Calculated results with some random noise added

Within approximate r2SCAN, Sn substituting Ni and migrating via a Ni vacancy in NiSi (Pnma) (orthorhombic) is found to have a rate-limiting migration barrier (along [0 1 0]) of 2.74 eV.

Within approximate HSE06, the nearest-neighbour pair of P occupying one C site and P at a site normally held by C in diamond (remark: P_C–P_C(-1) has rearranged away from the named sites; the host may rearrange around P_C–P_C(-1); P_C–P_C(-2) has rearranged away from the named sites; the host may rearrange around P_C–P_C(-2)) is found to have a transition level above valence band (-1/-2) of 4.85 eV.

Within approximate r2SCAN, vacancy-assisted N on O sites (with V_O), q = +1 in Ga2O3 (β-phase) is found to have a rate-limiting migration barrier (along [0 1 0]) of 2.66 eV.

The nearest-neighbour configuration of the Cu interstitial and C at a site normally held by O in sapphire (Al2O3) was studied in approximate HSE06 (remark: the host may rearrange around C_O–Cu_i(-3); a level of C_O–Cu_i may be missing), where its ε(-1/-3) − E_V equals 8.33 eV.

A nearest-neighbor pair of a H atom at an interstitial site and Hf in place of one Ge atom in alpha-quartz GeO2 was studied in approximate HSE06 (remark: the host may rearrange around Hf_Ge–H_i(-1)), where its thermodynamic charge transition level (+1/-1) from the valence band equals 4.16 eV.

The O vacancy beside a Ca atom occupying a Hf site in m-HfO2 was studied in approximate HSE06, where its binding energy evaluated at the conduction band's bottom equals -0.3 eV.

N on S's site next to N on S's site in bulk 2H-MoS2 was studied in approximate HSE06 (remark: N_S–N_S(-2) has its parts in two layers), where its pair binding energy (N_S(-1) + N_S(-1) → N_S–N_S(-2)) equals 0.03 eV.

An extra Li atom between lattice sites with Be occupying one Ga site as its nearest neighbour in wurtzite GaN (P63mc) was studied in approximate HSE06, where its association energy for Be_Ga(-1) + Li_i(+1) → Be_Ga–Li_i(0) equals 0.83 eV.

An empty C lattice site in the first coordination shell of Al on the Si sublattice in 4H-SiC was studied in approximate HSE06, where its 0/-1 ionization level above the VBM equals 2.7 eV.

Within approximate HSE06, S on the N sublattice next to Ti at a site normally held by Al in wurtzite AlN (P63mc) is found to have a binding energy for E_F pinned at the valence band's top of -0.59 eV.

A vacancy on the Cd site next to interstitial H in zinc-blende CdTe (F-43m) was studied in approximate HSE06, where its E(+1/-1) − E_VBM equals 0.24 eV.

Within approximate HSE06, a single Ti atom replacing Zr and O at an interstitial site on neighbouring sites in monoclinic ZrO2 is found to have a binding energy with pair and constituents neutral of -0.1 eV.